# ML estimates (not simulated directly)

- In0.4375Ga0.5625As/In0.875Ga0.125As on MgSe(001): ML-HSE06 with spin–orbit coupling (remark: this method failed a lab check) electron barrier from In₀.₄₃₇₅Ga₀.₅₆₂₅As into In₀.₈₇₅Ga₀.₁₂₅As -0.2 eV
- Sc-Ru-Cu compound Sc₄Ru₂Cu (space group No. 162): ML-DFT-r2SCAN Drude plasma frequency 3.4 eV